A fitted model's guesses for known or invented materials (not calculations):

Calculations on Ga1 Mg2 P5 Si2 (C222₁, #20) with ML-r2SCAN yield a modulus of elasticity in shear of 40.2 GPa.
Calculations on Y6Fe2CoO12 (P-1) with ML-r2SCAN yield a modulus of elasticity in shear of 59 GPa.
Calculations on Sr3GaN3 (C2/m) with ML-r2SCAN yield a modulus of elasticity in shear of 38.6 GPa.
With ML-r2SCAN, we obtain for Co1 In1 Sr2 (Cmcm, #63) a modulus of elasticity in shear of 15.6 GPa.
Calculations on MgRhSn2 (C2/m) with ML-r2SCAN yield a modulus of elasticity in shear of 35.9 GPa.
With ML-r2SCAN, we obtain for Cu6 Ga3 Hf2 P9 Te1 (P4/nmm, #129) a modulus of elasticity in shear of 45.9 GPa.
Calculations on NbGaCo2Ag3 (Pm) with ML-r2SCAN+rVV10 yield a modulus of elasticity in shear of 44.6 GPa.
Calculations on Mn5Zn2Te2O16 (Cmm2) with ML-r2SCAN+U yield a modulus of elasticity in shear of 65 GPa.
With ML-r2SCAN+rVV10, we obtain for Cs2PbI2Br2 (I213) a modulus of elasticity in shear of 5.1 GPa.
With ML-r2SCAN, we obtain for YRhAu6 (P4/mmm) a modulus of elasticity in shear of 25.3 GPa.
With ML-r2SCAN, we obtain for Ag1 Bi1 O6 Ti2 (Pmc2₁, #26) a modulus of elasticity in shear of 48.4 GPa.
With ML-r2SCAN, we obtain for TaC6 (R-3m) a modulus of elasticity in shear of 186 GPa.
With ML-r2SCAN+U+rVV10, we obtain for O31 Ti16 (Amm2, #38) a modulus of elasticity in shear of 71 GPa.
With ML-r2SCAN, we obtain for MoGa2Ge (I4/mmm) a modulus of elasticity in shear of 86 GPa.
With ML-r2SCAN, we obtain for Pt31 S32 Zr1 (I-4m2, #119) a modulus of elasticity in shear of 33.2 GPa.
With ML-r2SCAN+rVV10, we obtain for Al1 Be1 Ta4 (I422, #97) a modulus of elasticity in shear of 120 GPa.
Calculations on Al7 Cu5 Sc1 (Imm2, #44) with ML-r2SCAN yield a modulus of elasticity in shear of 83 GPa.
With ML-r2SCAN+rVV10, we obtain for Hf1 N4 Zr2 (Cmcm, #63) a modulus of elasticity in shear of 132 GPa.
Calculations on K1 S8 Ti4 (R-3m, #166) with ML-r2SCAN yield a modulus of elasticity in shear of 18.2 GPa.
Calculations on Ac2 Ni1 O4 (I4/mmm, #139) with ML-r2SCAN+U yield a modulus of elasticity in shear of 75 GPa.
With ML-r2SCAN, we obtain for In8 Ir1 Li2 (P4/mmm, #123) a modulus of elasticity in shear of 22.6 GPa.
Calculations on As2 Ni1 O6 Zn1 (P2₁, #4) with ML-r2SCAN+U yield a modulus of elasticity in shear of 34.6 GPa.
With ML-r2SCAN+U, we obtain for Mn1 O4 Pt1 (P2/m, #10) a modulus of elasticity in shear of 110 GPa.
With ML-r2SCAN, we obtain for C1 N1 Sc4 Si2 (P-3m1, #164) a modulus of elasticity in shear of 89 GPa.
With ML-r2SCAN, we obtain for Cu2 Ni1 O3 (I4/mmm, #139) a modulus of elasticity in shear of 62 GPa.
Calculations on FZn5 (P6/mmm) with ML-r2SCAN yield a modulus of elasticity in shear of 36.7 GPa.
Calculations on Ba2Cu3O5 (Cmmm) with ML-r2SCAN+U yield a modulus of elasticity in shear of 47.9 GPa.
Calculations on Co1 Mg2 Pm1 (Cmcm, #63) with ML-r2SCAN yield a modulus of elasticity in shear of 25.6 GPa.
Calculations on Ge10 Hf3 Zr2 (C2/m, #12) with ML-PBEsol yield a modulus of elasticity in shear of 82 GPa.
With ML-r2SCAN, we obtain for Ca8 La28 P35 Sb3 (Immm, #71) a modulus of elasticity in shear of 40.6 GPa.
Calculations on Sr8PdPt2 (C2/m) with ML-r2SCAN yield a modulus of elasticity in shear of 10.4 GPa.
With ML-r2SCAN, we obtain for Ba1 O2 Pd1 (Pnma, #62) a modulus of elasticity in shear of 27.8 GPa.